# Learned estimates of DFT results for real and hypothetical materials (not simulated directly)

Co₃FeSc₄ (#139) by ML-r2SCAN => maximum spin moment within an atomic sphere 2.06 μ_B
Co₂ThPN (#63) by ML-r2SCAN => maximum spin moment within an atomic sphere 1.03 μ_B
Ta₄CoC₂S₄ (#10) by ML-r2SCAN => maximum spin moment within an atomic sphere 1.76 μ_B
CrCo₄Sc₄ (#12) by ML-r2SCAN => maximum spin moment within an atomic sphere 2.16 μ_B
B6Fe7 (R-3m) by ML-r2SCAN => maximum spin moment within an atomic sphere 2.22 μ_B
Al₂Ir₃Pr (#191) by ML-r2SCAN (remark: 4f moments left out) => maximum spin moment within an atomic sphere 0.22 μ_B
FeTiC₂ (#62) by ML-r2SCAN => maximum spin moment within an atomic sphere 1.52 μ_B
BiMnO₅P (#2) by ML-r²SCAN+U => maximum spin moment within an atomic sphere 4.26 μ_B
LuOsO₃ (#1) by ML-r²SCAN+U => maximum spin moment within an atomic sphere 0.54 μ_B
CuCoMn₂P₂ (#194) by ML-r2SCAN => maximum spin moment within an atomic sphere 3.37 μ_B
In₂Rh₄CrMg (#123) by ML-r2SCAN => maximum spin moment within an atomic sphere 3.08 μ_B
Co₃FeScB (#191) by ML-r2SCAN => maximum spin moment within an atomic sphere 2.95 μ_B
Au₈Co₁₂Al₄Mg₂₁ (#139) by ML-r2SCAN => maximum spin moment within an atomic sphere 1.53 μ_B
HfCr₃Ag₃Se₈ (#8) by ML-r2SCAN => maximum spin moment within an atomic sphere 2.96 μ_B
MnK₆Se₄ (#186) by ML-r²SCAN+rVV10 => maximum spin moment within an atomic sphere 4.31 μ_B
NiEu₂BaO₅ (#71) by ML-r²SCAN+U => maximum spin moment within an atomic sphere 6.10 μ_B
V₅Te₂S₂ (#12) by ML-r2SCAN => maximum spin moment within an atomic sphere 1.89 μ_B
Ni₃CuAt₈ (#18) by ML-r²SCAN+U+rVV10 => maximum spin moment within an atomic sphere 1.38 μ_B
Ru₃Y₂Si (#166) by ML-r2SCAN => maximum spin moment within an atomic sphere 0.63 μ_B
Ru₂GaSc₂Mg (#194) by ML-r2SCAN => maximum spin moment within an atomic sphere 0.28 μ_B
Mn₃Co₅O₁₆ (#8) by ML-r²SCAN+U => maximum spin moment within an atomic sphere 2.63 μ_B
SnCuF5 (Imma) by ML-r2SCAN => maximum spin moment within an atomic sphere 0.63 μ_B
CuZnK₂F₉ (#139) by ML-r2SCAN => maximum spin moment within an atomic sphere 0.76 μ_B
In₃V₁₂Sb (#47) by ML-r2SCAN => maximum spin moment within an atomic sphere 1.66 μ_B
Pt₁₆PdV₃Sc₄Li₂ (#1) by ML-r2SCAN => maximum spin moment within an atomic sphere 1.40 μ_B
RuCs₂Br₆ (#5) by ML-r²SCAN+rVV10 => maximum spin moment within an atomic sphere 1.31 μ_B
U2Pt12Ge7 (P-6) by ML-r2SCAN => maximum spin moment within an atomic sphere 2.51 μ_B
InCo₂LaN (#63) by ML-r2SCAN => maximum spin moment within an atomic sphere 1.38 μ_B
HfZrCoPt (F-43m) by ML-r2SCAN => maximum spin moment within an atomic sphere 1.68 μ_B
B₂MoTi (#225) by ML-r2SCAN => maximum spin moment within an atomic sphere 0.26 μ_B
Ir₃MnSc₂ (#166) by ML-r2SCAN => maximum spin moment within an atomic sphere 3.26 μ_B
GaIrEr (#62) by ML-r2SCAN (remark: 4f moments left out) => maximum spin moment within an atomic sphere 0.19 μ_B